# Approximate values from a learned model for real and hypothetical materials (not calculations)

When the (100) face of zirconium aluminum nickel telluride (Zr6AlNi6Te10) (space group P4mm) is calculated with ML-DFT (r2SCAN), the γ_surf is 0.58 J m-2.
We ran ML-DFT (r2SCAN) on amorphous Ta44Mg25Ga21Al10 oxide (remark: a learned potential made the glass) and found that its formation energy is -2.85 eV/atom.
We ran ML-hybrid DFT (HSE06) on KMo2(PO4)3 (space group Pbcn) and found that its high-frequency relative permittivity is 3.12.
When RuAl (110)/Li3PO4 (110) is calculated with ML-r²SCAN+rVV10 with HSE06 band edges, the electron barrier height is 4.46 eV.
When interstitial Li in SiC (space group P3m1) is calculated with ML-r²SCAN with HSE06 band edges (remark: further charges may be stable), the (+1/0) donor level above the valence band is 2.70 eV.
When intermetallic CaFe2Zn2 (space group I4/mmm) is calculated with ML-DFT (r2SCAN), the resistivity ρ at 300 K is 21.9 μΩ·cm.
When intermetallic Co9Bi6RuPt7 (space group P-3m1) is calculated with ML-DFT (r2SCAN), the G-modulus is 34.0 GPa.
When a neutral vacancy on the Zr sublattice (VZr) in intermetallic Zr3Mn (space group Immm) (Zr-rich regime) is calculated with ML-DFT (r2SCAN), the formation energy is 2.35 eV.
When C12H8Br2N2O2Ru (space group Pc) is calculated with ML-HSE06, on the structure from r²SCAN+rVV10, the optical dielectric constant ε_∞ calculated with HSE06 is 3.34.
When amorphous Si71Ba29 oxynitride with 47% N is calculated with ML-r²SCAN+rVV10 (remark: a learned potential made the glass), the modulus of elasticity in tension is 87 GPa.
When K2BaPu2O7 (space group I4/mmm) is calculated with ML-r²SCAN+U+rVV10, the E_form is -2.86 eV/atom.
When the amorphous Zr0.8Ga0.2O1.9–1L WS2 interface is calculated with ML-r²SCAN with hybrid band edges (remark: a learned potential made the glass; this method failed a lab check), the electron tunneling barrier is 1.40 eV.
When melt-quenched amorphous (Sc2O3)0.333(SiO2)0.333(MgO)0.333 is calculated with ML-hybrid DFT (HSE06) (remark: a learned potential made the glass), the estimated band gap E_g including band-tail states is 5.35 eV.
We ran ML-HSE06 + spin-orbit coupling on Al0.6875Ga0.3125Sb/In0.375Al0.625Sb on In0.375Al0.625Sb(110) (remark: this method failed a lab check) and found that its valence band offset (Al0.6875Ga0.3125Sb relative to In0.375Al0.625Sb) is 0.04 eV.
When In incorporated on the Cd sublattice (InCd) in ordered Hg0.25Cd0.75Te (space group P-43m) is calculated with ML-r²SCAN+rVV10 with HSE06 band edges (remark: further charges may be stable), the (+1/0) donor level above the valence band is 1.11 eV.
When C20Te2F14 (space group C2/m) is calculated with ML-r²SCAN+rVV10, the electron effective mass is 2.28 mₑ.
We ran ML-r²SCAN+rVV10 on melt-quenched amorphous Hf0.8Y0.12Sr0.08O0.413N0.964 (remark: a learned potential made the glass) and found that its modulus of elasticity in tension is 142 GPa.
When the (01-12) face of cobalt gallium sulfide (CoGaS3) (space group P-3m1) is calculated with ML-r²SCAN+rVV10, the γ_surf is 0.73 J m-2.
When C incorporated on the O sublattice (CO) in yttrium tungsten oxide (Y2W3O12) (space group Pbcn) is calculated with ML-hybrid DFT (HSE06) (remark: further charges may be stable), the (+1/0) donor level above the valence band is 3.37 eV.
When intermetallic LaMgCu (space group R3) is calculated with ML-DFT (r2SCAN), the E_form is -0.14 eV/atom.
We ran ML-r²SCAN+rVV10 on GeZnSbBr (space group R-3m) and found that its hole effective mass m_p* is 0.40 mₑ.
When Zn (0001)/Al-ended LiAlO2 (101) is calculated with ML-r²SCAN+rVV10 with HSE06 band edges, the electron barrier height is 2.74 eV.
We ran ML-r²SCAN+rVV10 with HSE06 band edges on rutile IrO2 (100)/orthorhombic Ca3VN3 (001), coincidence cell 3 (remark: this method failed a lab check) and found that its electron barrier height is 1.25 eV.
We ran ML-r²SCAN+rVV10 on tetragonal Ba3SiO5 (112) on top of cubic SrS (100), coincidence cell 2 (remark: this method failed a lab check) and found that its W_sep is 0.56 J m-2.